Estimates for ideal, clean interfaces

ML-predicted r2SCAN+rVV10 predicts that I4/mmm NbGa3(001) on P6/mmm MgB2(0001) has an interface separation energy of 4.14 J/m².
ML-predicted r2SCAN+rVV10 gives Pd (001) bonded to PdSi (111) (remark: this method has passed no lab check, and failed one on pairs that react) a work of interfacial separation per unit area of 4.05 J/m².
ML-predicted r2SCAN+rVV10 gives a P-3m1 PtSe2 (0001)/Im-3m Ta (100) junction an interface separation energy of 2.98 J/m².
ML-predicted r2SCAN+rVV10 gives P63/mmc AuSn(10-11) on P4/nmm PrOI(001) (remark: this method failed a lab check: work of separation) an interface separation energy of 0.32 J/m².
ML-predicted r2SCAN+rVV10 predicts that Fm-3m Pd(110) on Cmcm ScSi(010) has an interface separation energy of 4.81 J/m².
ML-predicted r2SCAN+rVV10 gives an I4/mcm Ta2Ni (211)/I41md NbP (103) junction an interface separation energy of 4.22 J/m².
ML-predicted r2SCAN+rVV10 gives CoAl(110) on LaScO3(100) (orthorhombic perovskite structure) (remark: this method failed a lab check: a work of adhesion's change between two substrates) a work of interfacial separation per unit area of 1.45 J/m².
ML-predicted r2SCAN+rVV10 gives a Pnnm PtGe2 (101)/P63/mmc Ti3Al (10-10) junction an interface separation energy of 3.55 J/m².